## Y₆Ga₅In in Immm, #71
ML-r2SCAN results
predicted band gap Eg: 0.00 eV